cubic Rb2TcBr6 (Fm-3m); ML-r²SCAN+rVV10; effective mass (holes): 1.9 m₀
Y2Si2O7(110) (C2/m)/NaNO3(11-20) (R-3c) heterojunction; ML-r²SCAN+rVV10 with HSE06 band edges; valence-band edge of Y2Si2O7 above that of NaNO3: 0.7 eV
Fm-3m NdSb(100) on P63mc BeO(10-10); ML-r²SCAN+rVV10 with HSE06 band edges (remark: this method failed a lab check; 4f levels left out); n-type SBH: 4.8 eV
SiMgOxNy glass (Si:Mg = 66:34, O:N = 57:43); ML-r2SCAN meta-GGA (remark: a learned potential made the glass); ε(0): 8
tetragonal Ba4CuN3 (P4); ML-r²SCAN+rVV10; shear modulus: 16 GPa
orthorhombic Ba3MoN4 (Pbca); ML-r2SCAN meta-GGA; predicted energy gap: 2.3 eV
Pt(111) on LaOBr(001) (matlockite structure); ML-r²SCAN+rVV10 with HSE06 band edges; n-type SBH: 2.3 eV
monoclinic Ba3O2(O2) (P21/c); ML-r2SCAN meta-GGA; effective mass (holes): 4 m₀
Cs2TeBr6(111) (Fm-3m) on SrY2O4(001) (Pnma); ML-r²SCAN+rVV10 (remark: this method failed a lab check); W_sep: 0.4 J m-2
Zr6C3Se2Br4 (Cmm2); ML-r2SCAN meta-GGA; predicted energy gap: 0.0 eV
interface of β-Al1.25In0.5Ga0.25O3 with β-Ga2O3, pseudomorphic on β-Al0.5In0.25Ga1.25O3(001); an ML model of a dielectric-dependent hybrid + SOC (remark: this method failed a lab check); valence-band edge of β-Al1.25In0.5Ga0.25O3 above that of β-Ga2O3: -0.1 eV
Si0.04As0.38Te0.58 glass; ML-r²SCAN+rVV10 (remark: a learned potential made the glass); formation energy per atom: 0.1 eV per atom
hexagonal NiTaAlN (P63mc); ML-r2SCAN meta-GGA; predicted energy gap: 0.0 eV
orthorhombic BaIn3Sn (Imma); ML-r²SCAN+rVV10; shear modulus: 14 GPa
Al0.81Bi0.19O1.5 glass; ML-r²SCAN with HSE06's shift (remark: a learned potential made the glass; this method failed a lab check); predicted optical band gap Eg from the Tauc plot: 4.3 eV
orthorhombic Sc6In5BiSe11 (Amm2); ML-r2SCAN meta-GGA; predicted energy gap: 0.0 eV